A fitted model's guesses for possibly hypothetical materials (not simulated directly)

ZrPd₉Bi₂ (space group P4/mmm, tetragonal) was studied in ML-r2SCAN, where its E_form equals -0.4 eV/atom.
Within an ML model of a learned potential, a-Se-Ge-Sc-As (29 at.% Ge, 18 at.% Sc and 13 at.% As, balance Se) is found to have a density ρ of 4.4 g/cm³.
Nb(110) on YAlO3(010) (orthorhombic perovskite structure) was studied in ML-r2SCAN+rVV10 with HSE06 band edges, where its Schottky barrier to the conduction band equals 3.4 eV.
BSeF (space group R3m, rhombohedral) was studied in ML-r2SCAN+rVV10, where its shear modulus of elasticity equals 27 GPa.
Within ML-r2SCAN, Co₃RuRh₂ (space group P4/mmm, tetragonal) is found to have a bulk modulus B of 225 GPa.
Within ML-rev-vdW-DF2, Zr3P2Te2 (space group R-3m) is found to have an estimated band gap of 0.0 eV.
Within ML-r2SCAN+rVV10, a-(Hf₀.₅₆Zr₀.₂₇Ge₀.₁₇)O₂ (remark: a learned potential made the glass) is found to have a Young's modulus of 132 GPa.
Ca2CdAs2 (space group Cmc21) was studied in ML-r2SCAN and r2SCAN+rVV10, where its static εr equals 17.
Within ML-r2SCAN, the (120) surface of Cs2Mg3SnP4 (space group Ibam) is found to have a surface energy σ of 0.4 J m⁻².
Within ML-r2SCAN+rVV10, ordered CaZn₀.₇₅Mg₀.₂₅Se₂ (space group P222₁, orthorhombic) is found to have an E_form of -1.6 eV/atom.
a (001)-oriented Ca₃Hf₂O₇ surface (space group I4/mmm, tetragonal) (from the bulk band edges) was studied in ML-HSE06, where its valence band maximum below the vacuum level equals 5.6 eV.
Within ML-r2SCAN, ordered Li₀.₅Na₁.₅O (space group Ibam, orthorhombic) is found to have an effective hole mass of 5 m_e.
Within ML-HSE06, a-(Al₀.₄Y₀.₃₆Sc₀.₂₄)₂O₃ (remark: a learned potential made the glass) is found to have an estimated Eg including tail states of 5.2 eV.
amorphous Ge86Ba11Hf3 oxide was studied in ML-r2SCAN+rVV10 (remark: a learned potential made the glass), where its energy of formation from the elements equals -1.9 eV/atom.
Within ML-r2SCAN, CaMg₇Al₅ (space group Imm2, orthorhombic) is found to have a shear modulus of elasticity of 30 GPa.
Within ML-r2SCAN+U, Rb₃Ni₂F₇ (space group I4/mmm, tetragonal) (remark: without LO-TO splitting) is found to have an ω_max(Γ) of 432 1/cm.
A dilute W solute in Zr (space group P63/mmc) was studied in ML-r2SCAN, where its solution enthalpy referenced to the pure solute element equals 1.4 eV.
Within ML-r2SCAN, K₈MgAl₂Sb₂Se₄S (space group P1̄, triclinic) is found to have a high-frequency relative permittivity of 4.3.
Within ML-r2SCAN+U, Cu₂GeO₄ (space group I4₁/amd, tetragonal) (at 300 K) is found to have a kL (no isotope scattering) of 21 W/(m·K).
Within ML-r2SCAN, La2WN3 (space group C2/m) is found to have an E_form of -1.2 eV/atom.
Within ML-r2SCAN+rVV10, the Ni(001)/SnO(001) interface (remark: this method failed a lab check) is found to have a reversible work per unit area to separate the interface into two free surfaces of 1.9 J m⁻².
Within ML-r2SCAN+rVV10, melt-quenched amorphous 51.8La2O3–23.7Ta2O5–24.6TiO2 (mol%) (remark: a learned potential made the glass) is found to have an energy of formation from the elements of -3.6 eV/atom.
TaFe₇Co₂Ni₉ (space group P4/mmm, tetragonal) was studied in ML-r2SCAN, where its E_form equals -0.1 eV/atom.
SiO₂/HfO₂ (amorphous, oxide dipole layer with Be/Cs = 75/25) was studied in ML-r2SCAN (remark: a learned potential made the glass; this method failed a lab check; the HfO2 is largely crystalline), where its threshold voltage shift equals -0.55 V.